Surrogate-model predictions

- Ag(111) in contact with LiYF<sub>4</sub>(101) (scheelite type): ML-estimated r2SCAN+rVV10 (remark: this method failed a lab check: a work of adhesion's change between two substrates) work of separation W<sub>sep</sub> 0.39 J m-2
- film of TaGe<sub>2</sub>(0001) on ThSe(100): ML-estimated r2SCAN+rVV10 work of separation W<sub>sep</sub> 2.01 J m-2